Estimated by a model fitted to DFT

Q: What does ML-estimated r2SCAN+rVV10 give for Nb2C(0001) with a Ru(0001) overlayer (remark: this method has passed no lab check, and failed one on pairs that react)?
A: The work of interfacial separation per unit area is 5.8 J/m^2.